Approximate values: calculated results with some random noise added.

For migration of the Si_Pt–V_Pt pair in platinum (remark: The final single points moved r2SCAN's barrier by -0.10 eV, so it depends on the k-points, or on which electronic state a run finds), approximate r2SCAN gives the E_b(sol–vac) (attraction positive) as 0.2 eV.
Q: What is the approximate r2SCAN E_b(sol–vac) (attraction positive) for migration of the Si_Pt–V_Pt pair in platinum (remark: The final single points moved r2SCAN's barrier by -0.10 eV, so it depends on the k-points, or on which electronic state a run finds)? A: about 0.28 eV.
For reference, the approximate r2SCAN E_b(sol–vac) (attraction positive) for migration of the Ga_Nb–V_Nb pair in niobium is about 0.4 eV.
For In migration by the vacancy mechanism in Cu (Fm-3m, fcc, on Cu's site, paired with a vacancy of Cu), approximate r2SCAN gives the E_b(sol–vac) (attraction positive) as about 0.35 eV.
Entry for Ni migration by the vacancy mechanism in Ag (Fm-3m, fcc, on Ag's site, paired with a vacancy of Ag): approximate r2SCAN E_b(sol–vac) (attraction positive) = 0.0 eV.
Checked the approximate r2SCAN E_b(sol–vac) (attraction positive) for migration of the Mo_Ni–V_Ni pair in nickel and got about 0.07 eV.
In the case of migration of the Cr_Rh–V_Rh pair in rhodium, the E_b(sol–vac) (attraction positive) from approximate r2SCAN is about -0.01 eV.
For migration of the Ta_Cu–V_Cu pair in copper, we find the approximate r2SCAN E_b(sol–vac) (attraction positive) to be about 0.05 eV.
The E_b(sol–vac) (attraction positive) obtained with approximate r2SCAN for migration of the Pt_Ir–V_Ir pair in iridium is 0.15 eV.
The E_b(sol–vac) (attraction positive) for migration of the Al_W–V_W pair in tungsten, according to approximate r2SCAN, is 0.27 eV.
The approximate r2SCAN number for the E_b(sol–vac) (attraction positive) of migration of the Ge_Ti–V_Ti pair in hcp titanium (P6_3/mmc, #194) is 0.2 eV.
Next is migration of the Au_Mo–V_Mo pair in molybdenum, where approximate r2SCAN puts the E_b(sol–vac) (attraction positive) at 0.7 eV.
The entry for migration of the Zn_Pt–V_Pt pair in platinum records the approximate r2SCAN E_b(sol–vac) (attraction positive) as -0.1 eV.
Result for migration of the Cu_Nb–V_Nb pair in niobium, approximate r2SCAN level, E_b(sol–vac) (attraction positive): about 0.35 eV.
The approximate r2SCAN data give the E_b(sol–vac) (attraction positive) for migration of the Al_Ir–V_Ir pair in iridium as -0.1 eV.
For Pd migration by the vacancy mechanism in Ta (Im-3m, bcc, on Ta's site, paired with a vacancy of Ta), we find the approximate r2SCAN E_b(sol–vac) (attraction positive) to be 0.27 eV.
For migration of the Au_Nb–V_Nb pair in niobium, the approximate r2SCAN E_b(sol–vac) (attraction positive) is about 0.28 eV.
Going by approximate r2SCAN, the E_b(sol–vac) (attraction positive) for migration of the Ge_Cu–V_Cu pair in copper should be about 0.2 eV.
